Approximate values from a learned model for real and hypothetical materials:

Formula, Symmetry, System, Functional, Remark, Result
Zr3AuAl3Ge2, "P-62m, #189", -, ML-DFT (r2SCAN), -, estimated band gap in the presence of spin-orbit coupling 0.00 eV
Fe3Si4Ru3, "Cm, #8", -, ML-DFT (r2SCAN), -, "ε″ (interband, 0.75 eV) 35.2"
Pr12Ru5C15, "P-62m, #189", -, ML-DFT (r2SCAN), -, "ε″ (interband, 0.5 eV) 24.8"
NbSi2–AlN(000-1) interface, -, -, ML-r²SCAN with HSE06 band edges, this method failed a lab check, hole injection barrier 3.69 eV
α-calcium fluoride, -, "Mn(Ca) defect, in the growth that favours it most", ML-r²SCAN with HSE06 band edges, further charges may be stable, defect formation energy at the valence band maximum (q = +2) -5.64 eV
Ca7YbIr8, "P4/mmm, #123", -, ML-DFT (r2SCAN), -, average elastic wave velocity vm 2.23 km/s
SrCoAlMn2, "I-4m2, #119", -, ML-DFT (r2SCAN), -, r.m.s. Fermi speed 2.79 ×10⁵ m/s
thio-LISICON Li4GeS4, -, -, ML-DFT (r2SCAN), -, Debye temperature from the mean phonon frequency 482 K
Ti2CN, "R-3m, #166", -, ML-DFT (r2SCAN), -, plasmonic FOM (−Re ε/Im ε) at 633 nm 0.00
Zr5SeAs3, P63/mcm, -, ML-DFT (r2SCAN), -, average elastic wave velocity vm 3.24 km/s
Pt(001) deposited on NbB(010), -, -, ML-r²SCAN+rVV10, -, film–substrate separation 2.00 Å
Ca2La6YPt6, P4/mbm, -, ML-DFT (r2SCAN), -, Ranganathan–Ostoja-Starzewski anisotropy index 0.44
Ba2Ho(LaS3)2F, "P21/m, #11", -, ML-hybrid DFT (HSE06), 4f levels left out, estimated direct gap Eg^dir 2.70 eV
SrCu8P4, "I4/m, #87", -, ML-DFT (r2SCAN), -, average volume per atom 14.9 Å³ per atom
BaLiScIr5, P1, -, ML-DFT (r2SCAN), -, R(450 nm) 58.9 %
SiBNbN4, "R3, #146", -, ML-DFT (r2SCAN), -, "highest transverse thin-film piezoelectric coefficient e31,f 0.54 C/m²"